Surrogate-model predictions

Within estimated r2SCAN+rVV10, cubic ErSb (100) covered by hexagonal TiSe (10-10) is found to have a work of separation of 0.72 J/m².
Within estimated r2SCAN+rVV10, monoclinic AlNbO4 (110) covered by hexagonal Zr (10-11) (remark: this method failed a lab check: work of separation) is found to have a work of separation of 2.73 J/m².
Within estimated r2SCAN+rVV10, orthorhombic Bi2TeO5 (100) covered by hexagonal NiAs (10-10) (remark: this method failed a lab check: work of separation) is found to have a work of separation of 0.35 J/m².
Within estimated r2SCAN+rVV10, monoclinic MoO2 (010) covered by D019 Ti3Al (10-10) is found to have a work of separation of 4.54 J/m².